These calculated values have been blurred a little, so none is exact

HfSiO4 (I41/amd), V_Hf-V_O pair
functional: approximate HSE06
remark: v_Hf–v_O(-4) may not be converged
thermodynamic charge transition level (-3/-4) from the valence band: 4.44 eV

α-quartz SiO2, first-neighbour pair formed by S at a site normally held by O and C at a site normally held by Si
functional: approximate HSE06
remark: C_Si–S_O can rearrange into a lower defect
transition level above valence band (0/-1): 7.67 eV